{"compound": "Y4N3F", "space_group": "Cmmm", "system": "(001) surface", "method": "ML-r2SCAN", "surface energy [J/m2]": 1.15}
{"compound": "Bi(0001) in contact with PtSi(210) (MnP type)", "method": "ML-r²SCAN+rVV10", "remark": "this method failed a lab check", "work of separation [J/m²]": 0.98}
{"compound": "Ga3InP4", "space_group": "P-43m", "system": "Mg on Ga's site", "method": "ML-HSE06", "remark": "further charges may be stable", "transition level above valence band (0/-1) [eV]": 0.05}
{"compound": "ZnIn(AsO4)F2", "space_group": "Pna21", "method": "ML-r2SCAN", "mean electron mass [m_e]": 0.37}
{"compound": "In6(BO3)5F3", "space_group": "No. 176", "method": "ML-r2SCAN", "remark": "without LO-TO splitting", "top optical phonon [cm-1]": 1355}
{"compound": "amorphous Zr0.9B0.1OxNy (N/(N+O) = 0.16)", "method": "ML-r²SCAN+rVV10", "remark": "a learned potential made the glass", "formation energy [eV/atom]": -3.22}
{"compound": "AlN(0001) covered by AuZn", "method": "ML-r²SCAN with HSE06 band edges", "remark": "this method failed a lab check", "electron barrier [eV]": 2.38}
{"compound": "ordered Hf0.75Ti0.25Si2", "space_group": "No. 216", "system": "migration of the Si vacancy, path: the easiest", "method": "ML-r²SCAN on a learned potential's paths", "migration barrier [eV]": 0.42}
{"compound": "Sc4RuIn2", "space_group": "No. 166", "method": "ML-r2SCAN", "predicted band gap [eV]": 0.00}
{"compound": "ZrSb4Pd", "space_group": "F-43m", "system": "neutral Zr vacancy, Zr-rich", "method": "ML-r2SCAN", "defect formation energy [eV]": 2.34}
{"compound": "BaCrHW2Se2S5", "space_group": "No. 11", "system": "migration of the H interstitial, ion charge: 1, path: the easiest", "method": "ML-HSE06 on a learned potential's paths", "migration barrier [eV]": 0.65}
{"compound": "WS2 monolayer covered by a-Hf2Nd2O7", "method": "ML-r²SCAN with hybrid band edges", "remark": "a learned potential made the glass; this method failed a lab check; 4f levels left out", "electron barrier [eV]": 2.95}